Machine-learning estimates, not calculations

| Formula | Symmetry | System | Method | Migration barrier [eV] |
|---|---|---|---|---|
| YOF (yttrium oxyfluoride) | No. 166 | $\mathrm{Ti_{i}}$ migration, rhombohedral, net charge 0 | ML-estimated hybrid DFT (HSE06) | 1.93 |
| indium gallium arsenide (InGaAs$_{2}$) | No. 115 | $\mathrm{Co_{i}}$ migration, ordered zinc-blende, triply positive | ML-predicted DFT (r2SCAN) | 0.75 |
| BeO (beryllium oxide) | No. 186 | $\mathrm{Ga_{i}}$ migration, wurtzite, singly positive | ML-predicted DFT (r2SCAN) | 0.93 |
| HfO$_{2}$ (hafnium oxide) | No. 29 | $\mathrm{N_{i}}$ migration, polar orthorhombic, singly negative | ML-predicted DFT (r2SCAN) | 1.04 |
| Ga$_{2}$O$_{3}$ (gallium oxide) | No. 12 | $\mathrm{P_{i}}$ migration, β-phase, singly negative | ML-hybrid DFT (HSE06) | 1.04 |
| Mo (molybdenum) | No. 229 | molybdenum-vacancy-assisted migration of molybdenum-site boron, bcc | ML-predicted DFT (r2SCAN) | 1.4 |
| InP | F-43m | Cr migration by the interstitial mechanism, zinc-blende, charge 0 | ML-predicted hybrid DFT (HSE06) | 0.79 |
| ZnS (zinc sulfide) | No. 216 | $\mathrm{Zr_{i}}$ migration, zinc-blende, net charge 0 | ML-predicted hybrid DFT (HSE06) | 1.33 |
| WS2 | P63/mmc | Cr migration by the interstitial mechanism, bulk 2H, charge +1 | estimated DFT (r2SCAN) | 1.01 |
| AlAs (aluminum arsenide) | No. 216 | $\mathrm{He_{i}}$ migration, zinc-blende, net charge 0 | surrogate hybrid DFT (HSE06) | 0.98 |
| ZnSe | F-43m | C migration by the interstitial mechanism, zinc-blende, charge -1 | ML-DFT (r2SCAN) | 0.87 |
| AlN (aluminum nitride) | No. 186 | $\mathrm{Hf_{i}}$ migration, wurtzite, net charge +4 | ML-estimated hybrid DFT (HSE06) | 1.87 |
| GaAs (gallium arsenide) | No. 216 | $\mathrm{Fe_{i}}$ migration, zinc-blende, net charge 0 | estimated DFT (r2SCAN) | 0.53 |
| ZnTe (zinc telluride) | No. 216 | $\mathrm{Al_{i}}$ migration, zinc-blende, triply positive | ML-predicted hybrid DFT (HSE06) | 1.1 |
| GaSb | F-43m | Ta migration by the interstitial mechanism, zinc-blende, charge +2 | surrogate DFT (r2SCAN) | 1.59 |
| ZrN (zirconium nitride) | No. 225 | nitrogen-vacancy-assisted migration of nitrogen-site phosphorus, rock-salt | ML-DFT (r2SCAN) | 4.07 |